Q: What does ML-r²SCAN+rVV10 give for P4/nmm SnO(001) on P2/c InTaO4(010) (remark: this method failed a lab check)?
A: The work of separation is 0.58 J/m².